Machine-learning estimates, not calculations

- Fd$\bar{3}$m CoCr$_{2}$O$_{4}$(110) covered by Pnma SrZrO$_{3}$(001): surrogate r²SCAN+rVV10 work of separation 2.9 J/m²
- Fddd Ag$_{2}$SO$_{4}$(001) covered by P$\bar{6}$2m Pd$_{2}$Ge(11$\bar{2}$1): surrogate r²SCAN+rVV10 (remark: this method failed a lab check: work of separation) work of separation 1.2 J/m²
- C2/m MgV$_{2}$O$_{6}$(001) covered by P6$_{3}$/mmc Tc(10$\bar{1}$1): surrogate r²SCAN+rVV10 (remark: this method failed a lab check: work of separation) work of separation 1.8 J/m²
- I4$_{1}$/amd NbBO$_{4}$(110) covered by Fd$\bar{3}$m Si(100): surrogate r²SCAN+rVV10 work of separation 1.3 J/m²